Properties predicted by machine learning (not calculations).

Crystal; Space group; System; Functional; Remark; Result
amorphous Ta41Hf38Mg21 oxide; -; -; ML-r²SCAN with HSE06's shift; "a learned potential made the glass; this method failed a lab check"; estimated Tauc gap 4.9 eV
C8H17N3O4; P21, monoclinic; native oxygen interstitial (O_i); ML-r²SCAN with HSE06 band edges; further charges may be stable; transition level above valence band (0/-1) 3.4 eV
copper; I4/mmm, tetragonal; dilute P solute; ML-r²SCAN; -; heat of solution from its element 0.2 eV
PtZn on InAlAs2(110); -; -; ML-r²SCAN; -; interface energy 0.7 J/m²